PdSb₂Zr [P4/nmm, tetragonal] by ML-DFT-r2SCAN -> plasma frequency 3.89 eV
Co₅RbS₈ [C2/m, monoclinic] by ML-DFT-r2SCAN -> electron effective mass 2.08 electron masses
melt-quenched amorphous Si₂₉.₄Al₄.₈Ba₂.₆O₅₂.₅N₁₀.₇ by ML-r²SCAN with HSE06's shift (remark: a learned potential made the glass; this method failed a lab check) -> estimated Tauc gap 5.86 eV
K₂NpS₄Tl [P2/m, monoclinic] by ML-r²SCAN and r²SCAN+rVV10 -> electronic permittivity 6.92